Surrogate-model predictions

When the Te_Ge-O_i pair in alpha-Ge is calculated with ML-HSE06, the binding energy associated with Te_Ge(+2) + O_i(0) → Te_Ge–O_i(+2) is 0.11 eV.

We ran ML-estimated HSE06 on a nearest-neighbor pair of silicon in place of one boron atom and cadmium on the boron site in c-BAs and found that its complex binding energy with E_F at the valence band's top is 0.06 eV.

When a nearest-neighbor pair of Te on the O site and a Be atom occupying a Zn site in wurtzite ZnO (P63mc) is calculated with ML-predicted HSE06, the binding energy (positive if they attract) (Be_Zn(+1) + Te_O(+2) → Be_Zn–Te_O(+3)) is 1.17 eV.

We ran ML-predicted HSE06 on substitutional Fe on the Ge site with substitutional I on the O site as its nearest neighbour in α-quartz GeO2 and found that its binding energy of the pair in charge state +2 is 0.67 eV.

We ran ML-predicted HSE06 on a complex of a Cl interstitial and a Co interstitial in silicon and found that its energy released by the reaction Cl_i(0) + Co_i(+1) → Cl_i–Co_i(+1) is 0.5 eV.

When the F_i-Li_i pair in 4H-SiC is calculated with ML-predicted HSE06, the binding energy for F_i(+1) + Li_i(+1) → F_i–Li_i(+2) is 0.34 eV.

We ran ML-estimated HSE06 on Si on As's site next to interstitial Co in zinc-blende GaAs and found that its complex binding energy with E_F at mid-gap is 0.48 eV.

We ran estimated HSE06 on interstitial nitrogen beside interstitial copper in cubic Sc2O3 and found that its binding energy (positive if they attract) (Cu_i(+1) + N_i(0) → Cu_i–N_i(+1)) is 0.82 eV.

When a complex of a P atom occupying an O site and a Ti_Zr substitution in HfZrO4 (Pc) (an ordered alloy) is calculated with ML-predicted HSE06, the pair binding energy at total charge +3 is 1.41 eV.

We ran ML-predicted HSE06 on the Si_O-Cl_i pair in bixbyite In2O3 and found that its binding energy for all-neutral constituents is 1.32 eV.

When the Mg_Si substitutional defect paired with Ca at a site normally held by Si at nearest-neighbour distance in α-quartz SiO2 is calculated with ML-estimated HSE06, the binding energy when E_F lies at mid-gap is -0.21 eV.

We ran ML-predicted HSE06 on a Mg_Hf substitution next to Re on the Hf site in monoclinic HfO2 (P21/c) and found that its defect-pair binding energy for Mg_Hf(-2) + Re_Hf(-1) → Mg_Hf–Re_Hf(-3) is -0.27 eV.

When a Ti_Si substitution beside P substituting for O in sinoite (Si2N2O) is calculated with surrogate HSE06, the binding energy when E_F lies at mid-gap is 0.34 eV.

When the O_Sb-Li_i complex in zinc-blende GaSb (F-43m) is calculated with ML-HSE06, the pair binding energy for a Fermi level at mid-gap is 0.67 eV.

We ran estimated HSE06 on Ba on Si's site next to Ga on N's site in β-Si3N4 and found that its binding energy (positive if they attract) (Ba_Si(-1) + Ga_N(0) → Ba_Si–Ga_N(-1)) is 2.65 eV.

When Se occupying one S site in the first coordination shell of a vacancy on the W sublattice in bulk 2H-WS2 is calculated with surrogate HSE06, the binding energy (positive if they attract) (Se_S(0) + v_W(-2) → Se_S–v_W(-2)) is 0.2 eV.